A fitted model's guesses for possibly hypothetical materials

Calculations on K2VBr2F4 [Fmmm] with ML-r²SCAN+U yield a lattice vibrational free energy at 50 K of 36.4 meV/atom. Calculations on C32H36N2 [P-1, triclinic] with ML-r2SCAN yield an energy spacing of the two uppermost valence bands of 0.329 eV.